A fitted model's guesses for known or invented materials (not calculations)

When Sr3La2UAs6 (C2/m) is calculated with ML-r²SCAN+rVV10, the CBM effective mass is 15.8 m_0.